## non-crystalline (ZrO2)0.509(La2O3)0.183(HfO2)0.308
ML-r2SCAN+rVV10 results
remark: a learned potential made the glass
Young's modulus: 117 GPa

## non-crystalline Ga35Bi19Se25S21 (at.%)
ML-r2SCAN+rVV10 results
remark: a learned potential made the glass
Young's modulus: 39 GPa

## non-crystalline N58Si42 (2.994 g/cc)
ML-r2SCAN+rVV10 results
remark: a learned potential made the glass
Young's modulus: 264 GPa

## non-crystalline (Ga2O3)0.313(In2O3)0.214(SiO2)0.397(HfO2)0.076
ML-r2SCAN+rVV10 results
remark: a learned potential made the glass
Young's modulus: 98 GPa

## non-crystalline Ge12As21Te25Se42 (at.%)
ML-r2SCAN+rVV10 results
remark: a learned potential made the glass
Young's modulus: 16 GPa

## amorphous Ni33Si29Ge22Al16 oxide
ML-r2SCAN+rVV10 results
remark: a learned potential made the glass
Young's modulus: 78 GPa

## non-crystalline Si88B12 (2.244 g/cc)
ML-r2SCAN+rVV10 results
remark: a learned potential made the glass
Young's modulus: 117 GPa

## non-crystalline Si79N21 (2.250 g/cc)
ML-r2SCAN+rVV10 results
remark: a learned potential made the glass
Young's modulus: 120 GPa

## amorphous Fe56P31Si13
ML-r²SCAN results
remark: a learned potential made the glass; the modulus is about 15% above a fully relaxed glass's
Young's modulus: 163 GPa

## non-crystalline (Al2O3)0.516(HfO2)0.317(Ga2O3)0.071(WO3)0.095
ML-r2SCAN+rVV10 results
remark: a learned potential made the glass
Young's modulus: 140 GPa

## non-crystalline WO3–In2O3 (79.5 mol% WO3, 20.5 mol% In2O3)
ML-r2SCAN+rVV10 results
remark: a learned potential made the glass
Young's modulus: 47 GPa

## amorphous Te77Ti20Zr3 oxide
ML-r2SCAN+rVV10 results
remark: a learned potential made the glass
Young's modulus: 52 GPa